Rough figures, taken from calculations and perturbed at random

formula	symmetry	system	theory	remark	result
monoclinic HfO2	P21/c	tungsten substituting for hafnium paired with a V_Hf vacancy	approximate HSE06	W_Hf–v_Hf(-4) may not be converged; W_Hf–v_Hf can rearrange into a lower defect; some electrons of W_Hf(-3) may be the host's own; v_Hf(-4) may not be converged	Fermi-level-dependent binding energy at the conduction band's bottom -0.67 eV
silicon	-	Ge replacing a Si atom paired with an extra, interstitial Co atom	approximate HSE06	-	complex binding energy for total charge +1 0.44 eV